Estimated by a model fitted to DFT

{"formula": "P63/mmc Ti3Al(0001) on I4/mcm Ta5Si3(110)", "xc": "ML-r²SCAN+rVV10", "work of separation [J/m²]": 4.38}
{"formula": "film of tetragonal SrWO4(112) on orthorhombic YF3(101)", "xc": "ML-r²SCAN+rVV10", "work of separation [J/m²]": 1.18}
{"formula": "film of monoclinic TaTe2(20-1) on L12 VIr3(100)", "xc": "ML-r²SCAN+rVV10", "work of separation [J/m²]": 1.98}
{"formula": "film of SiC(110) (F-43m) on cubic Cu3VS4(110)", "xc": "ML-r²SCAN+rVV10", "work of separation [J/m²]": 1.38}
{"formula": "film of cubic NiAl(110) on orthorhombic Au2O3(110)", "xc": "ML-r²SCAN+rVV10", "remark": "this method failed a lab check: work of separation", "work of separation [J/m²]": 5.23}
{"formula": "film of bcc V(110) on orthorhombic Co2Si(001)", "xc": "ML-r²SCAN+rVV10", "work of separation [J/m²]": 5.35}
{"formula": "film of rhombohedral Ba3As2O8(0001) on P-AuBr(001)", "xc": "ML-r²SCAN+rVV10", "work of separation [J/m²]": 0.22}
{"formula": "Al(001) deposited on ZnF2(100)", "xc": "ML-r²SCAN+rVV10", "remark": "this method has passed no lab check, and failed one on pairs that react", "work of separation [J/m²]": 1.18}
{"formula": "film of tetragonal MnIr(101) on cubic LaCd(100)", "xc": "ML-r²SCAN+rVV10", "work of separation [J/m²]": 2.95}
{"formula": "film of α-V3S(110) on NaCl-type ThGe(100)", "xc": "ML-r²SCAN+rVV10", "work of separation [J/m²]": 2.36}
{"formula": "film of tetragonal HfH2(112) on monoclinic Nb2Se(100)", "xc": "ML-r²SCAN+rVV10", "work of separation [J/m²]": 1.9}
{"formula": "film of D88 Ti5Si3(10-11) on MAX-phase V2GaC(0001)", "xc": "ML-r²SCAN+rVV10", "work of separation [J/m²]": 4.38}
{"formula": "Au(001) deposited on zinc blende-structured BN(110)", "xc": "ML-r²SCAN+rVV10", "remark": "this method failed its lab check", "work of separation [J/m²]": 0.8}
{"formula": "film of cubic LaNi2(111) on chalcopyrite-type CuPN2(100)", "xc": "ML-r²SCAN+rVV10", "remark": "this method failed a lab check: work of separation", "work of separation [J/m²]": 4.04}
{"formula": "film of trigonal Ho2O2Se(0001) on tetragonal Bi2O2Se(112)", "xc": "ML-r²SCAN+rVV10", "work of separation [J/m²]": 0.66}
{"formula": "P63/mmc TaS2(0001) on Cmcm ScGe(001)", "xc": "ML-r²SCAN+rVV10", "work of separation [J/m²]": 1.42}